- interface between a-ZnO and InGaP2: ML-r²SCAN with hybrid band edges (remark: a learned potential made the glass; this method failed a lab check) electron barrier -0.53 eV
- tetragonal FePd(101) grown on cubic CdS(110): ML-r²SCAN+rVV10 (remark: this method failed a lab check) work of separation 1.53 J/m²
- Cu1 Ge2 Mg1 O6 [P222_1]: ML-r²SCAN+U hole mass 12.2 m_e
- Ag1 La1 Mg1 S3(100) surface [P2_1/m], from the bulk band edges: ML-r²SCAN ionization energy 5.69 eV
- Nd3 S2 Tl1 [Immm], neutral missing sulfur atom, S-rich: ML-r²SCAN+rVV10 defect formation energy 5.20 eV
- melt-quenched amorphous (TeO2)0.907(Al2O3)0.093: ML-r²SCAN+rVV10 (remark: a learned potential made the glass) density 5.23 g/cm³
- KMnScS3 [P-1]: ML-r²SCAN+rVV10 shear modulus 22.9 GPa
- PbGaIO6 [P312], I and Pb on each other's sites, charge: 0: ML-r²SCAN energy to exchange two nearby atoms 3.75 eV